ML-hybrid DFT (HSE06) predicts that rhombohedral PbSrF6 (R-3, No. 148) has a predicted E_gap of 5.77 eV. ML-hybrid DFT (HSE06) predicts that cubic Cs2NaMoCN5O6 (F-43m, No. 216) has a predicted E_gap of 3.90 eV. ML-hybrid DFT (HSE06) gives monoclinic LaAc4Mg2AlSi2N10 (P2_1/m, No. 11) a predicted E_gap of 2.04 eV. ML-hybrid DFT (HSE06) gives rhombohedral K4AgI3 (R32, No. 155) a predicted E_gap of 3.00 eV. ML-hybrid DFT (HSE06) predicts that MgGa2TiN4 (I-42m) has a predicted E_gap of 3.76 eV. ML-hybrid DFT (HSE06) predicts that NaTe5 (Pnma) has a predicted E_gap of 0.00 eV. ML-hybrid DFT (HSE06) predicts that orthorhombic La4SiBr6 (Pbam, No. 55) has a predicted E_gap of 0.00 eV. ML-hybrid DFT (HSE06) predicts that orthorhombic gallium orthovanadate (Pbca, No. 61) has a predicted E_gap of 4.67 eV. ML-hybrid DFT (HSE06) predicts that monoclinic ordered La2GeSe0.5Te0.5 (P2/m, No. 10) has a predicted E_gap of 0.00 eV. ML-hybrid DFT (HSE06) predicts that Y2Ag3BSe6 (C2/m) has a predicted E_gap of 1.50 eV. ML-hybrid DFT (HSE06) gives monoclinic KRbLiVO4 (C2/c, No. 15) a predicted E_gap of 5.62 eV. ML-hybrid DFT (HSE06) predicts that rhombohedral Pb2BN2Cl (R-3m, No. 166) has a predicted E_gap of 2.62 eV. ML-hybrid DFT (HSE06) gives monoclinic Sc11Te5Ir2S2 (C2/m, No. 12) a predicted E_gap of 0.00 eV. ML-hybrid DFT (HSE06) predicts that NaH2F3 (Pnma) has a predicted E_gap of 9.96 eV. ML-hybrid DFT (HSE06) predicts that C24H26Cr (P-1) has a predicted E_gap of 3.14 eV. ML-hybrid DFT (HSE06) predicts that monoclinic La6IrSe5 (C2/m, No. 12) has a predicted E_gap of 0.00 eV. ML-hybrid DFT (HSE06) predicts that KSr5CaBO8 (P-1) has a predicted E_gap of 4.80 eV. ML-hybrid DFT (HSE06) gives rhombohedral Fr2YSb4O12F (R-3, No. 148) a predicted E_gap of 4.10 eV. ML-hybrid DFT (HSE06) gives orthorhombic Mg2ZnSe2Te (Cmc2_1, No. 36) a predicted E_gap of 3.08 eV. ML-hybrid DFT (HSE06) gives rhombohedral Pb4Y3BiO14 (R-3m, No. 166) a predicted E_gap of 2.29 eV. ML-hybrid DFT (HSE06) gives orthorhombic KInSe2 (Pna2_1, No. 33) a predicted E_gap of 2.50 eV. ML-hybrid DFT (HSE06) predicts that tetragonal Sr4CuO5 (I4/m, No. 87) has a predicted E_gap of 3.09 eV. ML-hybrid DFT (HSE06) gives orthorhombic Zn2GeHfP4 (Pmn2_1, No. 31) a predicted E_gap of 1.37 eV. ML-HSE06 with spin-orbit coupling gives monoclinic BaLa4BePb2O10 (C2/m, No. 12) a predicted E_gap of 3.20 eV.